ZnAuCoNb3Y3 (P-6) was studied in ML-DFT-r2SCAN, where its imaginary part of the dielectric constant at a wavelength of 633 nm equals 24.
Within ML-DFT-r2SCAN, Si3Fe (P63/mmc) is found to have a largest atomic magnetic moment of 0.8 μ_B.
Within ML-DFT-r2SCAN, SrAg8In4 (I4/mmm) is found to have a Poisson coefficient of 0.36.
B2Cl4 (Pbca) was studied in ML-r2SCAN with spin–orbit coupling, where its conduction band spin splitting parameter αc equals 0.000 eV Å.
Within ML-DFT-r2SCAN, NiZnCuTeO6 (Ibca) is found to have an average phonon frequency ⟨ω⟩ of 361 cm⁻¹.
RuYSi2 (Pnma) was studied in ML-DFT-r2SCAN, where its minimum plasma frequency equals 2.0 eV.
NaCr2C (P6_3/mmc) was studied in ML-DFT-r2SCAN, where its Im ε_inter at ħω = 3 eV equals 9.
Within ML-DFT-r2SCAN, ThHf2Li3S6 (C2/m) is found to have a net magnetization of 0.00 μB per atom.